In place of calculations or measurements, all entries below give a machine-learned model's estimate of what the named method would yield. Some random noise has been added.

The ML-r2SCAN prediction for the relaxed interfacial work of separation of rutile-type MgF2(110) coated with In(101), with P impurities at 5.1e14 cm⁻² at the boundary (remark: not checked against measurements) is 0.4 J/m2.
The ML-r2SCAN value of the segregation energy per atom (most stable interface position minus a position inside the semiconductor) for the Hf/Ge(001) interface with B at a site normally held by Ge (remark: an idealized interface) is about -0.5 eV.
If you need the interface segregation energy (lowest-energy interface site minus semiconductor bulk site) for Cu at an interstitial site at the plane of contact between Ag3Sn and Si(001) (remark: an idealized interface), ML-r2SCAN gives about -0.89 eV.
Density functional theory with ML-r2SCAN puts the interface segregation energy (referenced to the dopant inside the semiconductor, negative if the best interface site attracts it) for the C-on-Si substitution placed at the Ni3Sn4-on-Si(111) interface (remark: an idealized interface) at -0.46 eV.
With the ML-HSE06 functional, the pair stabilization energy (energy saved by combining two neutral defects into a neutral complex) for the 1NN complex of a single Cl interstitial with substitutional O on the S site in MoS2 (P63/mmc) works out to 1.0 eV.
Question: For one Cu atom in an interstitial position next to one Br atom in place of a host O atom in Ga2O3, what is the neutral-pair binding energy in ML-HSE06? Answer: -0.8 eV.
Method: ML-r2SCAN; property: segregation energy; structure: a single Ga atom replacing Si at the interface that Si(001) forms with PtGe (remark: an idealized interface); value: about -1.0 eV.
ML-r2SCAN segregation energy (minimum dopant energy over interface sites minus its energy within the semiconductor) for NbAu2 on Si(001) with one Sn atom in place of a host Si atom at the interface (remark: an idealized interface): -0.1 eV.
At the ML-r2SCAN level, the relaxed adhesion energy (work per area to split the interface, minimized over which surface keeps the impurity) for Ag(001) on rutile-type IrO2(100) with an amount of Cl equivalent to 1 ML where the two meet (remark: not checked against measurements) is 1.00 J/m².
For a system consisting of Ag(111) bonded to SiO2(111) (α-cristobalite structure) with 10.5 atoms of Cl per square nanometre in between (remark: not checked against measurements), the ML-r2SCAN work of adhesion (energy per area to part the interface into relaxed surfaces, leaving the impurity where the energy is lower) is about 0.0 J/m².
Checked the ML-r2SCAN interface segregation energy (referenced to the dopant inside the semiconductor, negative if the best interface site attracts it) for an interstitial Nb atom at the interface of SiGe(001) with an overlayer of RhO2 (relaxed from COD 1538934) (remark: an idealized interface) and got about -3.7 eV.
The table lists the ML-r2SCAN relaxed interfacial work of separation for fluorite-type CaF2(111) covered first with F at 3.4 atoms per nm² and then with Ti(0001) (remark: not checked against measurements) as 0.8 J/m2.
